To the reader: each result here is what a machine-learned model estimates the named functional would give, not a calculation or measurement. Some random noise has been added.

Property: pair binding strength (energy by which the neutral pair lies below its separate neutral constituents); system: the nearest-neighbour configuration of Ti at an interstitial site and one Ti atom in an interstitial position in zinc-blende ZnSe; ML-estimated HSE06 value: about 1.4 eV.
This section concerns the N interstitial next to substitutional Co on the Si site in 4H-SiC, whose neutral complex binding energy in ML-estimated HSE06 is 1.78 eV.
The entry for Ag on the Zn sublattice paired with one Na atom in an interstitial position at nearest-neighbour distance in zinc-blende ZnSe records the ML-estimated HSE06 neutral-pair binding energy as 2.5 eV.
The ML-estimated HSE06 number for the binding energy (cost of moving the two defects far apart, all species neutral) of a single Cl interstitial immediately neighbouring Ta at an interstitial site in fluorite CeO2 is about 3.01 eV.
ML-estimated HSE06 puts the binding energy for the first-neighbour pair formed by a single Ba atom replacing C and the Cd-on-C substitution in diamond (remark: all defects neutral) at 1.8 eV.
Checked the ML-estimated HSE06 pair binding energy (energy of the isolated neutral defects minus that of the neutral pair) for Ga occupying one Zn site as a nearest neighbour of one Sr atom in place of a host Zn atom in ZnSe and got 0.9 eV.
This section concerns an extra Cu atom between lattice sites and the Fe_i defect on neighbouring sites in SrTiO3, whose complex binding energy (sum of the two neutral formation energies minus that of the neutral pair) in ML-estimated HSE06 is 0.41 eV.
The value we adopt for the ML-estimated HSE06 neutral-pair binding energy of Sb at a site normally held by O as a nearest neighbour of a vacant Mg site in MgO (Fm-3m) is 3.3 eV.
For the pairwise binding energy for the nearest-neighbour pair of As occupying one O site and Sb on the Sn sublattice in SnO (P4/nmm) (remark: all defects neutral), the ML-estimated HSE06 value is 1.0 eV.
